| crystal | space group | theory | remark | estimated bandgap [eV] |
|---|---|---|---|---|
| Hf₂Sc₃Ru | R-3m | ML-DFT (r2SCAN) | - | 0.00 |
| SrSi₂SnO₆ | I4mm | ML-DFT (r2SCAN) | - | 3.60 |
| Sr₃Al₂F₁₂ | P-1 | ML-r²SCAN+U | - | 7.63 |
| TmCrC₂ | P6₃/mmc | ML-DFT (PBEsol) | 4f levels left out | 0.00 |